Estimates from a network trained on simulations (not calculations).

[ML-r2SCAN+rVV10 with HSE06 band edges] SnSe(010) [Cmcm]/SrS(100) [Fm-3m]: valence band offset of SnSe with respect to SrS = 1.47 eV
[ML-r2SCAN+rVV10 with HSE06 band edges] C(100) [Fd-3m]/RbYS2(10-14) [R-3m]: valence band offset of C with respect to RbYS2 = 0.71 eV
[ML-r2SCAN+rVV10 with HSE06 band edges] BN(110) [F-43m]/SrO(100) [Fm-3m]: valence band offset of BN with respect to SrO = -0.64 eV
[ML-r2SCAN+rVV10 with HSE06 band edges] MgSe2(100) [Pa-3]/CrN(100) [Fm-3m]: valence band offset of MgSe2 with respect to CrN = -0.53 eV
[ML-r2SCAN+rVV10 with HSE06 band edges] SnSe2(0001) [P-3m1]/Ba2NF(10-14) [R-3m]: valence band offset of SnSe2 with respect to Ba2NF = -0.54 eV
[ML-r2SCAN+rVV10 with HSE06 band edges] NbRuSb(100) [F-43m]/SnO2(110) [P4_2/mnm], fit 3: valence band offset of NbRuSb with respect to SnO2 = 2.76 eV
[ML-r2SCAN+rVV10 with HSE06 band edges] TbNiSb(110) [F-43m]/Lu2WO6(101) [P2/c], fit 3 (remark: 4f levels left out): valence band offset of TbNiSb with respect to Lu2WO6 = 4.14 eV
[ML-r2SCAN+rVV10 with HSE06 band edges] R3m CsGeI3(11-20) on I-42d CdSiAs2(110): valence band offset of CsGeI3 with respect to CdSiAs2 = -0.11 eV